Machine-learning estimates for real and hypothetical materials:

At the ML-r2SCAN, of the electrons alone, at long wavelengths level, the barium rhenium oxide Ba16Re6O37 [No. 12] shows a birefringence of 0.045.